Estimates for ideal, clean interfaces

estimated r2SCAN+rVV10 run on Ti5Si4(001) [P41212] on top of CdTe(100) [F-43m] (remark: this method failed a lab check: work of separation) finished: work of interfacial separation = 1.61 J m-2
estimated r2SCAN+rVV10 run on NiSb2(101) [Pnnm] on top of PrOBr(001) [P4/nmm] (remark: this method failed a lab check: work of separation) finished: work of interfacial separation = 0.24 J m-2
estimated r2SCAN+rVV10 run on Sn(100) [I41/amd] on top of Fe(110) [Im-3m] finished: work of interfacial separation = 2.88 J m-2
estimated r2SCAN+rVV10 run on RbCl(110) [Fm-3m] on top of Li2AgSb(110) [F-43m] finished: work of interfacial separation = 0.58 J m-2
estimated r2SCAN+rVV10 run on Ta5B6(010) [Cmmm] on top of BaZnOS(110) [Cmcm] (remark: this method failed a lab check: work of separation) finished: work of interfacial separation = 2.27 J m-2
estimated r2SCAN+rVV10 run on CuAu(101) [P4/mmm] on top of Ca2AsI(10-14) [R-3m] (remark: this method failed a lab check: work of separation) finished: work of interfacial separation = 1.21 J m-2
estimated r2SCAN+rVV10 run on NiAs(10-11) [P63/mmc] on top of ScGe(010) [Cmcm] finished: work of interfacial separation = 2.44 J m-2
estimated r2SCAN+rVV10 run on Pm-3m ErMg(110) on P-6m2 NbN(10-10) finished: work of interfacial separation = 3.26 J m-2
estimated r2SCAN+rVV10 run on Pm-3n Mo3Ge(110) on P63/mmc Hf(0001) finished: work of interfacial separation = 4.52 J m-2
estimated r2SCAN+rVV10 run on Ni(111) [Fm-3m] on top of ZrGe2(010) [Cmcm] finished: work of interfacial separation = 3.73 J m-2
estimated r2SCAN+rVV10 run on P6/mmm NbAu2(11-20) on Pm-3m RbCaF3(100) (remark: this method failed a lab check: work of separation) finished: work of interfacial separation = 1.01 J m-2
estimated r2SCAN+rVV10 run on Ru2Si(001) [Pnma] on top of TaN(10-10) [P-62m] finished: work of interfacial separation = 4.39 J m-2